Estimates, from a fitted model

For each compound: ML-estimated average volume per atom [Å³]; ML-estimated formation enthalpy [eV/atom]; ML-estimated thermal conductivity [W/(m K)]; ML-estimated Young's modulus [GPa]
InLaP2H5NO9 is 10.96 -1.99 1.36 70
V4CdC20Br14O8 is 22.0 -0.45 1.91 15.1
Ca2CuO is 20.9 -1.52 33.7 65
Tb1.92Er0.08Ti2O7 is 11.86 -3.65 1.97 258
TaH6CCl3F4 is 14.29 -1.34 1.20 13.9
Rb2As3O8 is 15.47 -1.71 2.25 73
NaSb3Se5 [P2_1/c, no. 14] is 27.3 -0.42 0.75 30.7
VH4C3BrN3O3 is 12.35 -0.66 1.96 26.6
HoNiGe is 17.39 -0.85 14.2 153
LuRb4Gd3O8 is 17.53 -2.97 2.66 116
LiO12Sr4Ta3 is 13.03 -3.26 1.99 170
Sc3Ru11B12Ge2 is 11.27 -0.57 12.3 316
PCr2SiH4Se9 is 20.3 -0.38 1.68 34.5
CaInFeS4 is 23.0 -1.15 1.81 51
aluminum monotelluride (AlTe) is 29.4 -0.52 7.9 37.1
Tl3Cd10P6I2Cl9 is 25.7 -0.75 0.68 38.8
Li3MgC2BrO6 is 12.43 -2.12 1.78 64
RbNa2Gd6BrO10 is 16.44 -3.23 1.41 111
Cs5SnAs3 is 40.9 -0.57 0.53 17.3
P10Ag7I is 20.4 -0.10 0.80 67
Cd3Se2S is 27.0 -0.75 4.92 45.6
Zr3LuO is 19.20 -1.32 15.9 160
BaGeMoS6 is 25.2 -0.96 1.47 38.5
K2Mg2Co3F12 is 12.97 -2.97 2.54 88